Machine-learning estimates, not calculations

ScSb (100) on cubic GeTe (110) by surrogate r2SCAN+rVV10 (remark: this method failed a lab check: work of separation) -> work of separation per unit area 0.74 J m-2
Pt (100) on AgGaS2 (101) by surrogate r2SCAN+rVV10 (remark: this method failed a lab check: work of separation) -> work of separation per unit area 2.14 J m-2
Pmmn CuTe(001) on P63mc AlN(10-10) by surrogate r2SCAN+rVV10 (remark: this method failed a lab check: work of separation) -> work of separation per unit area 0.39 J m-2
HfB12 (110) on LiO (11-20) by surrogate r2SCAN+rVV10 (remark: this method failed a lab check: work of separation) -> work of separation per unit area 4.63 J m-2
Pnnm PtGe2(110) on Fm-3m HoAs(100) by surrogate r2SCAN+rVV10 -> work of separation per unit area 1.26 J m-2
Fm-3m LiI(100) on F-43m GaSb(100) by surrogate r2SCAN+rVV10 -> work of separation per unit area 0.44 J m-2
Ba (110)/SnO2 (110) stack by surrogate r2SCAN+rVV10 (remark: this method failed a lab check: a work of adhesion's change between two substrates) -> interface separation energy 2.44 J m-2
TiW (111) [bcc (111)] on CoGa (110) by surrogate r2SCAN+rVV10 -> work of separation per unit area 3.78 J m-2
Pm-3m HfRu(110) on R-3m HgIn(01-12) by surrogate r2SCAN+rVV10 -> work of separation per unit area 2.38 J m-2
Zr (0001)/YAlO3 (100) stack by surrogate r2SCAN+rVV10 (remark: this method failed a lab check: a work of adhesion's change between two substrates) -> interface separation energy 2.27 J m-2
PdF4 (100) on ZnSiN2 (010) by surrogate r2SCAN+rVV10 -> work of separation per unit area 2.76 J m-2
Sn (100) on Na2O (111) by surrogate r2SCAN+rVV10 (remark: this method failed a lab check: work of separation) -> work of separation per unit area 0.44 J m-2
V (110)/TaSi2 (11−21) stack by surrogate r2SCAN+rVV10 (remark: this method has passed no lab check, and failed one on pairs that react) -> interface separation energy 4.7 J m-2
Ga (010)/MgO (001) stack by surrogate r2SCAN+rVV10 (remark: this method failed a lab check: a work of adhesion's change between two substrates) -> interface separation energy 0.42 J m-2
Na (110) on Pt2Si (100) by surrogate r2SCAN+rVV10 -> work of separation per unit area 2 J m-2
DyH2 (111) on InSe (0001) (P63/mmc) by surrogate r2SCAN+rVV10 (remark: this method failed a lab check: work of separation) -> work of separation per unit area 0.76 J m-2
Pt5Se4 (001) on TaNi2 (001) by surrogate r2SCAN+rVV10 -> work of separation per unit area 2.58 J m-2
Ba(110) on NiGe(011) (MnP structure) by surrogate r2SCAN+rVV10 (remark: this method has passed no lab check, and failed one on pairs that react) -> interface separation energy 2.09 J m-2
CdSnAs2 (110) on ScNiBi (110) by surrogate r2SCAN+rVV10 -> work of separation per unit area 1.91 J m-2
Pm-3m HoTl(100) on Fm-3m AgCl(100) by surrogate r2SCAN+rVV10 (remark: this method failed a lab check: work of separation) -> work of separation per unit area 2.14 J m-2
MnPd (101) on NiAs (10-11) by surrogate r2SCAN+rVV10 -> work of separation per unit area 2.78 J m-2
Fm-3m Co2MnAl(110) on Pm-3m Ti3AlN(110) by surrogate r2SCAN+rVV10 -> work of separation per unit area 4.35 J m-2
SrSnO3 (010) on Te (10-10) by surrogate r2SCAN+rVV10 -> work of separation per unit area 0.61 J m-2
Mo3Ge (100) on Cu (111) by surrogate r2SCAN+rVV10 -> work of separation per unit area 3.26 J m-2
ZrTe3 (001) on CaSe (100) by surrogate r2SCAN+rVV10 (remark: this method failed a lab check: work of separation) -> work of separation per unit area 0.31 J m-2
NiSi (011) on CuAu (110) by surrogate r2SCAN+rVV10 -> work of separation per unit area 2.72 J m-2
I4/mmm SrGa4(112) on F-43m GaSb(100) by surrogate r2SCAN+rVV10 (remark: this method failed a lab check: work of separation) -> work of separation per unit area 1.21 J m-2
Ni3S2 (21-31) on Na3OCl (110) by surrogate r2SCAN+rVV10 (remark: this method failed a lab check: work of separation) -> work of separation per unit area 0.54 J m-2
MoB2 (10-14) on TbZn (100) by surrogate r2SCAN+rVV10 -> work of separation per unit area 3.34 J m-2
Al(111) on LiTaO3(11−20) (lithium niobate structure) by surrogate r2SCAN+rVV10 (remark: this method failed a lab check: a work of adhesion's change between two substrates) -> interface separation energy 1.39 J m-2
Ni3S2 (01-12) on Mo (110) by surrogate r2SCAN+rVV10 -> work of separation per unit area 3.87 J m-2
Cs (110) on SrCN2 (01-12) by surrogate r2SCAN+rVV10 (remark: this method failed a lab check: work of separation) -> work of separation per unit area 0.36 J m-2